Approximate values from a learned model for materials that may not exist (not first-principles results):

compound  space group  method  cohesive energy of the solid [eV per atom]
orthorhombic ThZnSb3  Pbcm  ML-r2SCAN  3.49
tetragonal SrPd3Ca4  P4/mmm  ML-r2SCAN  3.36
orthorhombic LiMnSi2B12  Pnma  ML-r2SCAN  5.61
MgVTeAs2O9  I4/mmm  ML-r2SCAN  4.49